## non-crystalline Se₆₄Si₁₈Te₁₈
ML-r2SCAN+D3 results
remark: a learned potential made the glass
estimated band gap (tail states excluded): 1.55 eV